According to ML-r²SCAN with HSE06 band edges, Zr on N's site in Ca4ZrN4 (P21/c) (in the growth that favours it most) (remark: further charges may be stable) has a formation energy ΔEf with the Fermi level at the center of the bandgap of 3.27 eV.
According to ML-DFT (r2SCAN), BaSe6Si4Sr7 (P21/m) has a direction-averaged phonon thermal conductivity of the isotopically pure crystal at 300 K from the Boltzmann transport equation with r2SCAN of 2.34 W/m·K.
At the ML-DFT (r2SCAN) level, C19H13BrO3S (P-1) shows a total (electronic + ionic) dielectric constant of 3.93.
According to ML-DFT (r2SCAN), BiCaMg (Pnma) has an intrinsic resistivity at 300 K of 56 μΩ-cm.
According to ML-DFT (r2SCAN), largely disordered LuAl/a-Al2O3, with 7 interfacial O atoms per nm² (remark: a learned potential made the glass) has an unrelaxed Wad of 3.16 J/m^2.
At the ML-r²SCAN+D4 level, CuGaP2Se6 (C2) shows a predicted band-gap energy of 0.69 eV.
According to ML-hybrid DFT (HSE06), YMn4Se8 (R-3m) has a predicted band-gap energy of 0.00 eV.
According to ML-DFT (r2SCAN), the (10-10) surface of Ti8Pt5 (P63mc) has a surface energy per unit area of 2.04 J/m^2.
According to ML-DFT (r2SCAN), Ca2LaO4 (I4/mmm) has a free-carrier plasma frequency of 2.03 eV.
According to ML-DFT (r2SCAN), Ca2In on top of ZnO (000-1) has a specific interfacial energy of -3.36 J/m^2.
At the ML-DFT (r2SCAN) level, LaPd3 on top of Ga2AsSb (110) shows a specific interfacial energy of -0.07 J/m^2.
At the ML-r²SCAN+rVV10 with HSE06 band edges level, tetragonal Ca3BN3 (110) grown on kesterite Cu2ZnSnS4 (001), lattice match 2 shows a valence-band edge of Ca3BN3 above that of Cu2ZnSnS4 of 0.52 eV.
According to ML-r²SCAN+rVV10 with HSE06 band edges, the TiN (001)–Sr-ended SrHfO3 (010) interface has a Schottky barrier to the conduction band of 1.14 eV.
At the ML-r²SCAN with HSE06's shift level, amorphous Al55P30W15 oxide (remark: a learned potential made the glass; this method failed a lab check) shows a predicted Tauc band gap of 4.61 eV.
At the ML-DFT (r2SCAN) level, BiBr2ClOSe3W2 (P-1) shows a modulus of rigidity of 13.4 GPa.
At the ML-r²SCAN+rVV10 level, CdGeS7Tm2Zn (P63/m) shows a direction-averaged phonon thermal conductivity of the isotopically pure crystal at 300 K from the Boltzmann transport equation with r2SCAN of 1.49 W/m·K.
According to ML-r²SCAN with HSE06's shift, Ti0.71Si0.29O2 glass (remark: a learned potential made the glass; this method failed a lab check) has a predicted Tauc band gap of 4.24 eV.
At the ML-DFT (r2SCAN) level, the (110) surface of Y2Ni16Ga (P2/m) shows a surface energy per unit area of 2.09 J/m^2.
According to ML-DFT (r2SCAN), Al2BaPt2 (I4/mmm) has a predicted band-gap energy of 0.00 eV.
According to ML-DFT (r2SCAN), Al3Te3Pd2W (I4/mmm) (remark: without LO-TO splitting) has an ω_max(Γ) of 359 cm-1.
According to ML-r²SCAN+rVV10 with HSE06 band edges, 1L ZrNCl on a Hf (0001) electrode (remark: this method failed a lab check) has a Schottky barrier to the conduction band of -0.25 eV.
At the ML-hybrid DFT (HSE06) level, the (01-12) surface plane of HfK4La2Te7 (P3m1) (from the bulk band edges) shows an E_vac − E_VBM of 4.53 eV.
According to ML-DFT (r2SCAN), Ga3Pt4Zn (Immm) has a predicted band-gap energy of 0.00 eV.
According to ML-r²SCAN+rVV10, C18H6Br2F6P (P-1) has an E_f of -0.33 eV per atom.
According to an ML model of a dielectric-dependent hybrid + SOC, the interface of β-In0.25Ga1.75O3 with β-Al1.25In0.5Ga0.25O3, (010) orientation, at the in-plane lattice constant of β-Al0.25Ga1.75O3 (remark: this method failed a lab check) has a conduction-band edge of β-Al1.25In0.5Ga0.25O3 above that of β-In0.25Ga1.75O3 of 0.63 eV.
At the ML-DFT (r2SCAN) level, the neutral dysprosium vacancy in Ag5Au5Dy12Ge2 (Immm) (Dy-rich growth conditions) shows an E_f of 1.85 eV.
According to ML-r²SCAN+rVV10, amorphous Ge20Se63S17 (remark: a learned potential made the glass) has a material density of 3.81 g/cm3.
At the ML-hybrid DFT (HSE06) level, CaMg2O6W (P21) shows a predicted band-gap energy of 4.87 eV.
At the ML-DFT (r2SCAN) level, Ag5CsF8 (C2) shows a me* of 6.9 mₑ.
At the ML-DFT (r2SCAN) level, a neutral O vacancy in Bi14Mo5O36 (C2) (O-rich) shows an E_f of 3.23 eV.
At the ML-r²SCAN+rVV10 with HSE06 band edges level, P63mc InN(10-10) on I-42m Ag2BaGeS4(110) shows a valence-band edge of InN above that of Ag2BaGeS4 of -0.85 eV.
At the ML-DFT (r2SCAN) level, CuMn2Nb (I4/mmm) shows a free-carrier plasma frequency of 3.88 eV.